Estimates, from a fitted model

For each compound: ML-estimated total thermal conductivity [W m⁻¹ K⁻¹]; ML-estimated bulk modulus [GPa]; ML-estimated shear modulus [GPa]
nickel bismuth antimonide (NiBiSb) (P4/nmm, no. 129): 28.9, 85, 33
C2/c AgY(WO4)2: 1.99, 123, 40
potassium hafnium fluoride (K3Hf4F19): 1.93, 37.2, 20
Dy5(SnTl)2 intermetallic: 7.1, 64, 35
I4/mcm RbCu2Br5: 0.69, 12.4, 6.5
LiCaHSO5: 1.64, 55, 28
indium gallium oxide (In3Ga5O12): 11.0, 189, 78
bismuth iron selenide (Bi5FeSe3): 0.65, 47.5, 19
cesium rubidium oxide (Cs0.99Rb0.01O1.87): 0.99, 18.2, 6.2
GaKGeSe4: 1.08, 19.7, 12
CaBa(MnO3)2: 2.25, 128, 73
Mg2Ge0.9Si0.1: 4.26, 54, 46
Ga2Fe intermetallic: 3.23, 125, 63
Cr3S2F5: 4.09, 47.3, 38
R3 BaIn2GeSe6: 0.55, 33.9, 16
Mg2SO: 9.2, 99, 65
cesium silver oxide (CsAg3O2): 0.86, 22.4, 8
KAl0.08Cr0.92Te2: 1.37, 33.0, 19
EuHSeO5: 2.74, 65, 30
EuClF: 1.90, 56, 27
copper indium zinc selenide (CuIn0.8Zn0.2Se2): 2.96, 58, 23
SmLu4SbSe4O5: 1.43, 86, 38
Na2YbSbF8: 1.47, 49.1, 23
barium cadmium telluride (BaCdTe2): 0.74, 31.5, 16
NiI8S3: 1.10, 11.9, 6.5
BiPSe3: 0.90, 34.3, 15
lanthanum copper phosphide (LaCuP2) (P4/nmm, no. 129): 14.2, 95, 47
sodium tin telluride (NaSnTe3): 0.60, 17.8, 7.7
Zn0.5Mg0.5Se: 4.98, 57, 21
Mg0.07GeNi1.93O4: 9.4, 203, 80
Pr3ClO4: 2.97, 94, 43
As0.8P0.2F5: 1.45, 9.3, 5.9